ML-r²SCAN with hybrid band edges predicts that SiGe3 with an amorphous Sr0.6Ta0.4O1.6 overlayer (remark: a learned potential made the glass; this method failed a lab check) has an electron barrier height of 2.1 eV.
ML-r2SCAN predicts that intermetallic Hf5Ga4Ru9W6 (#225) has an ω_p of 2.0 eV.
ML-r2SCAN predicts that the lithium calcium yttrium selenide LiCa2YSe4 (#10) has a predicted electronic band gap of 1.9 eV.
ML-HSE06 gives NaAl2(OH)6Cl (P63/mcm) an electronic dielectric constant of 2.3.
ML-r2SCAN predicts that the (010) face of C11 Mo4 Ta2 Ti2 Y4 (#25) has an electron work function of 3.3 eV.
ML-HSE06 with spin-orbit coupling where it matters, averaged at 300 K, over all directions gives P2 Pb3 S8 (#198) a ⟨m_h*⟩ (HSE06) of 3.2 m_0.
ML-PBEsol gives the (11-23) face of C1 N1 Ti4 (#166) an electron work function of 4.0 eV.
ML-r2SCAN gives intermetallic Al6Co4Ag2Au (#51) a bulk elastic modulus of 139 GPa.